Calculated results with some random noise added

A pair made of a hafnium vacancy and zirconium incorporated on the hafnium sublattice (V_Hf–Zr_Hf) in ferroelectric orthorhombic HfO2 was studied in approximate HSE (remark: Zr_Hf–v_Hf(0) has rearranged away from the named sites; the host may rearrange around Zr_Hf–v_Hf(0); the host may rearrange around Zr_Hf–v_Hf(-1); Zr_Hf–v_Hf can rearrange into a lower defect), where its transition level ε(0/-) measured from the VBM equals 1.91 eV.